Estimates, from a fitted model

For each compound: ML-estimated high-frequency dielectric constant; ML-estimated Debye characteristic temperature [K]; ML-estimated microhardness [GPa]; ML-estimated linear thermal expansion coefficient [ppm/°C]
CeZn3As3: 15 280 3.79 12.7
As0.93Cu0.07Cr2S4: 10 338 3.64 11.0
LuAg0.95P0.05O2: 4.4 273 5.5 6.0
LiCsSBi2Se3: 9 170 0.99 21.9
GaCoAsO: 10 330 6.9 11.2
Ba3Mn2O7: 4.7 372 6.3 11.4
Re4As5.75In0.25S3: 12 241 5.5 9.0
In0.53Al0.47N: 5.1 544 11.5 4.5
Pb0.25Al0.75Te: 9 166 1.26 14.3
orthorhombic SrLaO3 (Pnma, no. 62): 3.9 368 5.0 11.8
RbIn2FeAgO5: 4.4 330 5.1 10.8
Al0.41In0.018Ti0.012Ga0.56N: 4.7 700 16.3 4.2
Ba2Zn2Co12O22: 6.0 449 10.3 10.1
Si6WN10: 4.5 703 18.5 3.8
tetragonal ZnHg6O4 (P4_2/nmc, no. 137): 7.7 143 1.69 18.5
Bi0.5Y0.5VS4: 9 249 2.47 10.9
K1.9Tl0.1W2O7: 3.8 295 3.97 16.2
Pb0.6Sn0.4Se: 27 183 0.53 20.2
S0.94Se0.06: 4.9 182 0.61 30.6
LiNiCl3: 3.1 248 1.27 26.0
RbTbSe2O6: 3.0 245 2.52 22.7
cubic Er3Sc5O12 (I-43m, no. 217): 3.9 544 11.3 8.6
Ba3As2: 10 175 1.73 17.0
Ca2Ga2O5: 3.4 497 9.0 9.8
C0.4N1.6: 3.2 281 1.79 38.7
Rb2Ba2S3O12: 2.6 287 1.65 25.2
LiI0.97Br0.03: 3.7 198 0.277 57.6
BaAg2Sn4B12S25: 5.7 243 2.71 13.5
Mn0.79Fe2Co0.21O4: 5.6 508 8.0 9.0
Zn2Ga0.95Au0.05NO2: 4.1 454 8.1 5.0
P3Br10Cl: 4.2 117 0.60 34.9
hexagonal AlIn3CoSe7 (P6_3, no. 173): 6.6 207 2.67 10.1